Q: What does ML-r²SCAN give for KZrPtC4 in Imma?
A: The heat of formation is -0.17 eV/atom.